Machine-learning estimates for possibly hypothetical materials (not simulated directly).

Q: What does ML-r²SCAN give for CaRhTl in C2/m, No. 12?
A: The ΔHf (incl. SOC) is -0.44 eV atom⁻¹.